# Estimates from a network trained on simulations for known or invented materials (not calculations)

crystal & space group & system & theory & heat of solution from its element [eV] \\
\hline
P & R-3m & dilute Al dopant & ML-r2SCAN+rVV10 & 0.09 \\
Nb & Im-3m & dilute Mg solute & ML-r²SCAN & 0.73 \\